crystal & space group & system & theory & remark & result \\
\hline
monolayer WSSe (Se side down) on Cu(110) & - & - & ML-r²SCAN+rVV10 & - & work of separation without relaxation 0.9 J/m2 \\
monoclinic C$_{16}$H$_{16}$Np & P2$_{1}$/c & C-site vacancy (VC), growth conditions giving the lowest defect formation energy & ML-r²SCAN with HSE06 band edges & further charges may be stable & E$_{form}$ (E$_{F}$ at midgap) 1.1 eV \\
monoclinic GaBiAs$_{3}$P & P2$_{1}$/m & temperature: 300 & ML-r²SCAN+rVV10 & - & isotopically pure average lattice thermal conductivity at 300 K (r2SCAN, BTE) 5 W/mK \\
tetragonal K$_{6}$ZnGa$_{2}$CS$_{5}$ & P4mm & Er-on-Ga substitution (ErGa) & ML-r²SCAN with HSE06 band edges & further charges may be stable; 4f levels left out & E(0/+) - E$_{VBM}$ 0.4 eV \\